1. Cd3O4 (Cmmm): ML-r²SCAN+U+rVV10 bulk modulus K 126 GPa
2. Sc2S2BrCl (Pmm2): ML-r²SCAN+rVV10 E_f -2.2 eV/atom
3. triclinic MgInGa2Si2S3 (P-1, No. 2): ML-r²SCAN and r²SCAN+rVV10 ε_∞ 9
4. Hf4V3Ge2B3 (P21/c): ML-r2SCAN bulk modulus K 180 GPa
5. P63/mmc SrCuAs(10-12) on P3121 Te(10-10): ML-r²SCAN+rVV10 (remark: this method failed a lab check) ideal work of separation (W_sep) 1.1 J/m^2
6. orthorhombic ZrRu2C2O8F4 (Immm, No. 71): ML-HSE06 ε_∞ 4.2
7. cubic SrF2 (111)/orthorhombic SrY2O4 (100) interface: ML-r²SCAN+rVV10 with HSE06 band edges barrier height for holes going from SrF2 to SrY2O4 -3.9 eV
8. TlAlTe2 (I-42d), (213) surface: ML-r2SCAN surface energy γ 0.3 J/m^2
9. triclinic Cr3S4 (P-1, No. 2), (01-1) face: an ML model of the study of adsorption in HSE06 (starting from r²SCAN's structures) HSE06 adsorption energy of S 0.0 eV
10. CaAl5In2 (Immm): ML-r2SCAN elastic shear modulus 20 GPa
11. monolayer Bi2Se3 on a NiSi2 (111) electrode: ML-r²SCAN+rVV10 unrelaxed work of adhesion 0.5 J/m^2
12. monolayer SnO on an Os (0001) electrode: ML-r²SCAN+rVV10 with HSE06 band edges (remark: this method failed a lab check) barrier height Φ_Bn 1.7 eV